Predictions of a model fitted to DFT for real and hypothetical materials

ML-r2SCAN predicts that amorphous SiO2/HfO2 with an oxide layer of 75% Ra and 25% Ga (remark: a learned potential made the glass; this method failed a lab check; the HfO2 is largely crystalline) has a threshold shift of -0.905 V.